{"compound": "V3Sn contact on H-terminated diamond(111)", "method": "ML-r2SCAN with HSE06 band edges", "remark": "this method failed a lab check", "hole barrier [eV]": 0.5}